BaSrMgSb₂ in Cmc2₁ | ML-r2SCAN+rVV10 | predicted band gap 0.87 eV
Cd₂NiSbS₃O₃ in Fm3̄m | ML-r2SCANh | predicted band gap 0.06 eV